Estimated by a model fitted to DFT

Compound  Symmetry  System  Method  Association energy (energy cost of separating the pair) for (As_Hf–Ca_Hf)[5−] formed from As_Hf[3−] + Ca_Hf[2−] [eV]
monoclinic HfO2  P21/c  As on Hf's site next to Ca on Hf's site  surrogate HSE06  -0.94